## tetragonal Ta2Ba2O7 in I4/m, no. 87, Ta vacancy defect
ML-r2SCAN with HSE06 band edges results
remark: further charges may be stable
transition level above valence band (0/-1): 1.88 eV